Estimated by a model fitted to DFT

formula  symmetry  system  method  remark  result
θ-alumina  C2/m, monoclinic  interstitial W diffusion, q = +6  ML-r2SCAN meta-GGA  -  migration barrier 2.36 eV
m-zirconia  -  Ti-Ta pair (Ti_Zr–Ta_Zr)  surrogate HSE06 hybrid DFT  -  binding energy (positive if they attract) (Ta_Zr(0) + Ti_Zr(-2) → Ta_Zr–Ti_Zr(-2)) 0.06 eV
C  Fd-3m  Si on C's site next to interstitial Ni  ML-predicted HSE06 hybrid DFT  -  binding energy (positive if they attract) (Si_C(0) + Ni_i(0) → Si_C–Ni_i(0)) 0.25 eV
4H-silicon carbide  -  Sn-P pair (Sn_C–P_C)  ML-predicted HSE06 hybrid DFT  -  binding energy (positive if they attract) (P_C(+1) + Sn_C(0) → P_C–Sn_C(+1)) -0.23 eV
wurtzite GaN  P63mc  Ag on Ga's site next to interstitial Be  ML-HSE06 hybrid DFT  -  binding energy (positive if they attract) (Ag_Ga(-1) + Be_i(+2) → Ag_Ga–Be_i(+1)) 1.91 eV
anatase O$_{2}$Ti  -  potassium-for-titanium substitution paired with interstitial nickel  surrogate HSE06 hybrid DFT  -  binding energy (positive if they attract) (between neutral defects) 3.52 eV
zinc-blende ZnSe  F-43m, cubic  migration of the C_Se–V_Se pair, q = 0  estimated r2SCAN meta-GGA  -  migration barrier 1.94 eV
wurtzite beryllium oxide  -  N-Li pair (N_i–Li_Be)  ML-estimated HSE06 hybrid DFT  shallow levels aren't counted  transition level above valence band (+1/0) 2.05 eV
monoclinic HZO  Pc, monoclinic  W-Be pair (W_Hf–Be_Hf), an ordered alloy  surrogate HSE06 hybrid DFT  -  binding energy (positive if they attract) (Fermi level at the conduction band's bottom) -0.75 eV
α-quartz silica  P3221, trigonal  Y-Sn pair (Y_Si–Sn_Si)  surrogate HSE06 hybrid DFT  -  binding energy (positive if they attract) (Sn_Si(-1) + Y_Si(-1) → Sn_Si–Y_Si(-2)) -0.99 eV
bixbyite indium oxide  Ia-3, cubic  interstitial B diffusion, q = +1  ML-r2SCAN meta-GGA  -  migration barrier 1.63 eV
WS2  P63/mmc  Ca migration by the interstitial mechanism, bulk 2H, charge +2  ML-estimated HSE06 hybrid DFT  -  migration barrier 1.34 eV